Q: What does ML-DFT (r2SCAN) give for Ag1 Co2 Te1(0001) in P-3m1?
A: The work function φ is 4.42 eV.